# Output of a DFT surrogate for real and hypothetical materials

Ti4InNi7Ge2Ir2 (001) surface (P4mm, #99) / an ML model of the study of adsorption in HSE06+D4 (starting from r2SCAN+rVV10's structures) / ΔE_S* (HSE06+D4): -1.38 eV
ZrLiSe2 (10-12) surface (P-3m1, #164) / ML-RPBE / hydrogen adsorption energy calculated with the RPBE functional: 0.47 eV